Approximate values from a learned model for known or invented materials.

With ML-r2SCAN, we obtain for W6PoSe5S6 (space group C2) a static ε_r of 12.0.

Calculations on a FeB(001)/Cu(100) stack, fit 2 with ML-r2SCAN+rVV10 (remark: this method failed a lab check) yield an ideal work of separation of 3.40 J/m2.